ML estimates for possibly hypothetical materials (not simulated directly).

We ran ML-r²SCAN+rVV10 on C8H8In2F4 (space group P21/c) and found that its predicted volume deformation potential of the band gap a_V is 1.3 eV.